| compound | theory | remark | work of separation [J/m²] |
|---|---|---|---|
| film of hexagonal MnSb(10-11) on cubic Li2O(111), lattice match 2 | ML-r2SCAN+rVV10 | this method failed a lab check | 0.8 |
| film of cubic SrZrO3(100) on rhombohedral Al2O3(01-12) | ML-r2SCAN+rVV10 | this method failed a lab check | 2.4 |
| film of monoclinic Pd5B2(100) on tetragonal BiOBr(001) | ML-r2SCAN+rVV10 | this method failed a lab check | 0.6 |
| film of tetragonal SrS2(112) on cubic TiRu(100) | ML-r2SCAN+rVV10 | this method failed a lab check | 3.2 |
| film of TiSi2(111) [Fddd] on cubic FeS2(100) | ML-r2SCAN+rVV10 | this method failed a lab check | 1.4 |
| film of rhombohedral Bi4Se3(0001) on orthorhombic BaTiO3(100) | ML-r2SCAN+rVV10 | this method failed a lab check | 0.4 |
| P21/m TaSe3(001) on F-43m CdS(110) | ML-r2SCAN+rVV10 | this method failed a lab check | 0.3 |
| film of hexagonal Sm(0001) on orthorhombic LaBO3(100), lattice match 3 | ML-r2SCAN+rVV10 | this method failed a lab check | 1.4 |
| C2/m TaAs2(100) on Fdd2 Sr3P4(010) | ML-r2SCAN+rVV10 | this method failed a lab check | 1.2 |
| film of hexagonal Nb5N6(10-12) on rhombohedral Al2O3(01-12) | ML-r2SCAN+rVV10 | this method failed a lab check | 1.7 |
| film of tetragonal LaSF(001) on orthorhombic Ta5B6(010) | ML-r2SCAN+rVV10 | this method failed a lab check | 1.9 |
| film of tetragonal NbAs(103) on monoclinic SrAl4O7(100) | ML-r2SCAN+rVV10 | this method failed a lab check | 0.7 |